Machine-learning estimates, not calculations

compound	symmetry	case	functional	remark	(−1/−2) CTL above the VBM [eV]
alpha-alumina	R3̄c	pair made of Zr on the Al site and a F interstitial defect	ML-HSE06	shallow levels aren't counted	7.71
rutile germanium dioxide	P4₂/mnm	pair made of Ca on the Ge site and Ga on the Ge site	ML-estimated HSE06	shallow levels aren't counted	1.44